Surrogate-model predictions

cubic Li (100)/monoclinic TaAs2 (10-1) stack
functional: surrogate r2SCAN+rVV10
interfacial work of separation: 2.02 J m-2

hexagonal VP (10-10)/tetragonal Rb2HgO2 (001) stack
functional: surrogate r2SCAN+rVV10
remark: this method failed a lab check: work of separation
interfacial work of separation: 0.31 J m-2